crystal	symmetry	system	theory	remark	result
monoclinic Ti4PSe5	C2/m	one titanium and one phosphorus atom with their lattice sites swapped, charge: 0	ML-r2SCAN meta-GGA	-	energy to exchange two nearby atoms 4.02 eV
trigonal Ba15Sc3Ta6Ti2Mo4O45	P-3m1	-	ML-HSE06 hybrid DFT	-	predicted band gap 0.83 eV
monoclinic ordered SrTe0.75Se0.25	P2_1/m	-	ML-r2SCAN+rVV10	-	mean lattice thermal conductivity with one isotope of each element at 300 K by the Boltzmann equation in r2SCAN 5.0 W/(m K)
amorphous As79Sr21 oxide	-	-	an ML model of a learned potential	-	density 3.84 g/cm³
langasite-type Ca3Al3NbSi2O14	-	neutral silicon vacancy, Si-rich	ML-r2SCAN meta-GGA	-	defect formation energy 12.70 eV
hexagonal LaYAlO5	P6_3cm	(10-10) slab	ML-r2SCAN meta-GGA	-	surface energy 0.83 J/m2
orthorhombic Ca2PdO4	Pbam	yttrium on the calcium site	ML-HSE06 hybrid DFT	further charges may be stable	transition level above valence band (+1/0) 1.71 eV
AgNbO3/Ba0.5Sr0.5Hf0.75Ti0.25O3 on SrTiO3(001)	-	-	an ML model of a dielectric-dependent hybrid + spin-orbit coupling	this method failed a lab check	electron barrier from the first layer into the second 1.41 eV
amorphous La46Si42Mg12 oxynitride with 20% N	-	-	ML-r2SCAN meta-GGA	a learned potential made the glass	predicted gap with tail states 3.35 eV
Ni(100) contact to 1L PtS2	-	-	ML-r2SCAN+rVV10 with HSE06 band edges	this method failed a lab check	electron barrier 1.25 eV
P63/mmc GaS(0001) on F-43m CdTe(110)	-	-	ML-r2SCAN+rVV10 with HSE06 band edges	-	valence offset (film less substrate) -0.65 eV
rhombohedral SrDyAsSe	R3m	arsenic-on-selenium antisite defect	ML-DD-RSH-CAM	further charges may be stable; 4f levels left out	transition level above valence band (0/-1) 0.02 eV
orthorhombic Sc11Au4Ga9	Cmmm	-	ML-r2SCAN meta-GGA	-	plasma frequency 2.73 eV
film of W3Cr on HfO2	-	-	ML-r2SCAN meta-GGA	a learned potential made the glass	unrelaxed work of separation 2.97 J/m²
Al2MoO5	P63/mmc	(10-13) surface	ML-r2SCAN meta-GGA	-	ionization energy 5.29 eV
amorphous Si87Ba13 oxide	-	-	ML-r2SCAN meta-GGA	a learned potential made the glass	static dielectric constant 5.45